ML-r2SCAN meta-GGA gives RbLiThS3 [P-1] an electron mass parallel to the c-axis of 1.4 m_e.
ML-r2SCAN meta-GGA predicts that LiMgZnPS [P3m1] has an electron mass parallel to the c-axis of 0.6 m_e.
ML-r2SCAN+U+rVV10 gives PuF5 [C2/c] an electron mass parallel to the c-axis of 7 m_e.
ML-r2SCAN+rVV10 predicts that P8H6Br2Se4 [P21/c] has an electron mass parallel to the c-axis of 1.1 m_e.